Surrogate-model predictions

estimated HSE06 run on fluorite CaF2, pair made of a S-on-F substitution and a Sr-on-Ca substitution (SF–SrCa) finished: pairing energy (S_F^{+3} + Sr_Ca^{0} ⇌ (S_F–Sr_Ca)^{+3}, > 0 is attractive) = 0.46 eV
ML-estimated HSE06 run on cubic Y2O3 [#206], pair made of an Al-on-Y substitution and a Sb-on-Y substitution (AlY–SbY) finished: pairing energy (Al_Y^{0} + Sb_Y^{0} ⇌ (Al_Y–Sb_Y)^{0}, > 0 is attractive) = 0.41 eV
surrogate r2SCAN run on ZrO2 [#137], Mg_i diffusion, tetragonal, q = +2 finished: migration barrier = 2.09 eV
surrogate HSE06 run on wurtzite ZnO, pair made of a C-on-O substitution and a vacant O site (CO–VO) (remark: shallow levels aren't counted) finished: charge-state transition level (+2/+1) referenced to the VBM = 1.18 eV
ML-predicted HSE06 run on α-quartz SiO2 [P3221], Ag on Si's site next to Sc on Si's site (remark: shallow levels aren't counted) finished: charge-state transition level (-3/-4) under the CBM = 2.66 eV
ML-HSE06 run on Ge-I, pair made of a Cl substitutional and an In substitutional (ClGe–InGe) finished: pairing energy (Cl_Ge^{+2} + In_Ge^{-1} ⇌ (Cl_Ge–In_Ge)^{+1}, > 0 is attractive) = 1.46 eV
estimated HSE06 run on cubic Sc2O3, pair made of a Ca-on-Sc substitution and a Si-on-O substitution (CaSc–SiO) (remark: shallow levels aren't counted) finished: charge-state transition level (+3/+1) referenced to the VBM = 3.07 eV
ML-predicted HSE06 run on 2H-WSe2, pair made of a Sb-on-W substitution and a Cu interstitial (Sb_W–Cu_i) finished: pairing energy (Fermi energy at the conduction band edge, > 0 is attractive) = 0.29 eV